Estimates for ideal, clean interfaces

a cubic KF(100)/trigonal PbSb2O6(10-12) junction was studied in ML-r2SCAN+rVV10, where its work of separation W_sep equals 0.58 J/m^2.
Within ML-r2SCAN+rVV10, Pm-3m ZrRh3(111) on I4/mcm CuAl2(211) is found to have a work of separation W_sep of 4.26 J/m^2.
Within ML-r2SCAN+rVV10, I4/mmm In(001) on Pbam Y4C5(110) is found to have a work of separation W_sep of 1.44 J/m^2.
a Hf(0001) coating on WSi2(110) was studied in ML-r2SCAN+rVV10 (remark: this method has passed no lab check, and failed one on pairs that react), where its work of separation W_sep equals 4.53 J/m^2.
Within ML-r2SCAN+rVV10, a hexagonal MoP(0001)/tetragonal OsAl2(101) junction (remark: this method failed a lab check: work of separation) is found to have a work of separation W_sep of 4.35 J/m^2.
an orthorhombic NdBO3(101)/orthorhombic LaBO3(101) junction was studied in ML-r2SCAN+rVV10, where its work of separation W_sep equals 1.73 J/m^2.
Within ML-r2SCAN+rVV10, a cubic V3Sn(100)/tetragonal Fe2B(001) junction is found to have a work of separation W_sep of 5.13 J/m^2.
a rhombohedral NaN3(01-12)/HfO2(100) (Pca2_1) junction was studied in ML-r2SCAN+rVV10, where its work of separation W_sep equals 0.92 J/m^2.
P-3m1 Sc2C(0001) on P213 RhSi(100) was studied in ML-r2SCAN+rVV10, where its work of separation W_sep equals 3.49 J/m^2.
a Sn(100) coating on ThO2(110) was studied in ML-r2SCAN+rVV10 (remark: this method failed a lab check: a work of adhesion's change between two substrates), where its work of separation W_sep equals 0.62 J/m^2.
Within ML-r2SCAN+rVV10, an orthorhombic Cr3C2(001)/tetragonal TaAs(103) junction is found to have a work of separation W_sep of 3.33 J/m^2.
Within ML-r2SCAN+rVV10, a cubic CuAu3(110)/hexagonal Mg(10-11) junction is found to have a work of separation W_sep of 2.85 J/m^2.
a cubic FeRh(100)/cubic YPt3(100) junction was studied in ML-r2SCAN+rVV10, where its work of separation W_sep equals 6.29 J/m^2.
Within ML-r2SCAN+rVV10, a hexagonal Hf(10-11)/tetragonal Cr5B3(101) junction is found to have a work of separation W_sep of 5.33 J/m^2.
P212121 As2O5(110) on P3121 GaPO4(0001) was studied in ML-r2SCAN+rVV10, where its work of separation W_sep equals 1.38 J/m^2.
an orthorhombic PdF4(100)/cubic ZrO2(111) junction was studied in ML-r2SCAN+rVV10, where its work of separation W_sep equals 1.71 J/m^2.
a cubic ScPt(111)/tetragonal YSi2(103) junction was studied in ML-r2SCAN+rVV10, where its work of separation W_sep equals 2.75 J/m^2.
Within ML-r2SCAN+rVV10, an orthorhombic PdGe(011)/cubic NbIr3(100) junction is found to have a work of separation W_sep of 3.55 J/m^2.
Within ML-r2SCAN+rVV10, a cubic TmIn3(100)/cubic ThTe(111) junction is found to have a work of separation W_sep of 1.95 J/m^2.
Within ML-r2SCAN+rVV10, a hexagonal BaAgP(10-10)/tetragonal Sr2TiO4(001) junction is found to have a work of separation W_sep of 0.6 J/m^2.
Fm-3m Al(100) on Pnma BaH2(011) was studied in ML-r2SCAN+rVV10 (remark: this method failed a lab check: work of separation), where its work of separation W_sep equals 0.94 J/m^2.
a hexagonal AlB2(10-11)/tetragonal SrGa4(101) junction was studied in ML-r2SCAN+rVV10, where its work of separation W_sep equals 1.78 J/m^2.
Within ML-r2SCAN+rVV10, Cmcm FeAl6(001) on Ibam Ti6Ge5(011) is found to have a work of separation W_sep of 3.1 J/m^2.
Pmmn Cu3Sn(001) on P-3m1 Ti2O(01-11) was studied in ML-r2SCAN+rVV10, where its work of separation W_sep equals 2.52 J/m^2.